Surrogate-model predictions

ML-predicted r²SCAN+rVV10 predicts that the W (111) (Im-3m)/tetragonal SrTiN2 (001) interface (remark: this method failed a lab check: work of separation) has a work of separation of 2.07 J/m².